Crystal  Symmetry  Case  Method  Remark  Result
perovskite CaSnO₃(010)/rhombohedral Bi₂Te₃(0001) interface  -  -  ML-r²SCAN+rVV10  this method failed a lab check  work of separation (WoS) 0.4 J m-2
Al₂₂Co₆₇P₁₁ amorphous alloy  -  -  ML-r2SCAN meta-GGA  a learned potential made the glass  mass density (ρ) 7.1 g cm⁻³
MoB on 4H-SiC(0001)  -  -  ML-r2SCAN meta-GGA  -  interfacial energy 2.4 J m-2
Si2C3  C2/m  (100) surface, from the bulk band edges  ML-r2SCAN meta-GGA  -  valence band maximum below the vacuum level 5.3 eV
β-Al1.5In0.25Ga0.25O3/β-Al0.5In0.25Ga1.25O3 on β-AlIn0.25Ga0.75O3(001)  -  -  an ML model of a dielectric-dependent hybrid + spin-orbit coupling  this method failed a lab check  barrier height for electrons going from the first layer to the second layer -0.7 eV
TaTiCa₂O₆  #14  -  ML-r²SCAN+U  -  mh* 4 mₑ
a-Hf₀.₉Mg₀.₁O₁.₉/GaAs insulator-semiconductor interface  -  -  ML-r²SCAN with hybrid band edges  a learned potential made the glass; this method failed a lab check  CBO (barrier for electrons) 2.1 eV
Cu₄Tl₃Te₂I₁₄Br  #148  -  ML-r²SCAN+rVV10  -  mh* 2.3 mₑ
LaScO₃/LaAl₀.₇₅Lu₀.₂₅O₃ interface on a (001) KTa₀.₅Sb₀.₅O₃ substrate  -  -  an ML model of a dielectric-dependent hybrid + spin-orbit coupling  this method failed a lab check  barrier height for electrons going from the first layer to the second layer 0.0 eV
NaHgAsO4  Pnma  (100) surface  ML-r2SCAN meta-GGA  -  valence band maximum below the vacuum level 6.0 eV
PtCuIn₃MgCa₂  #8  -  ML-r2SCAN meta-GGA  -  bare plasma frequency ωpl 4.7 eV
SnCa₅Te₆  #12  Se(Te), in the growth that favours it most  ML-r²SCAN+rVV10 with HSE06 band edges  further charges may be stable  formation energy ΔEf with the Fermi level at the center of the bandgap 0.2 eV